Estimates for ideal, clean interfaces

[ML-estimated r²SCAN+rVV10] fcc Au(110)/hexagonal Cr2AlC(10-10) interface: W_sep = 2.17 J m-2
[ML-estimated r²SCAN+rVV10] P-6m2 WC(10-10) on Cmcm NiB(111): W_sep = 3.42 J m-2